orthorhombic CaLi5Sb2 (Immm)
functional: ML-r2SCAN
E_form: -0.71 eV atom⁻¹

monoclinic Pb2TiReO6 (C2/m)
functional: ML-r2SCAN
E_form: -1.96 eV atom⁻¹

tetragonal LaTa2NbN6 (I-4m2)
functional: ML-r2SCAN
E_form: -1.28 eV atom⁻¹

tetragonal NbPd6Ag (P4/mmm)
functional: ML-r2SCAN
E_form: -0.30 eV atom⁻¹

Pt3BBi (C2/m)
functional: ML-r2SCAN
E_form: -0.21 eV atom⁻¹

Ni3(AsO4)2 (R-3m)
functional: ML-r2SCAN+U
E_form: -1.38 eV atom⁻¹

orthorhombic Ca2AuZn3 (Fmmm)
functional: ML-r2SCAN
E_form: -0.46 eV atom⁻¹

Mg16VNiPd2Pt5 (P2/m)
functional: ML-r2SCAN
E_form: -0.55 eV atom⁻¹

tetragonal TiNb2SbSe4 (I-4)
functional: ML-r2SCAN+rVV10
E_form: -0.84 eV atom⁻¹

cubic Ti2MoMn (Fm-3m)
functional: ML-r2SCAN
E_form: -0.03 eV atom⁻¹

rhombohedral Na3MnCr3Se8 (R-3m)
functional: ML-HSE06+D3
E_form: -0.95 eV atom⁻¹

orthorhombic La3Pt4Zn7 (Immm)
functional: ML-r2SCAN
E_form: -0.75 eV atom⁻¹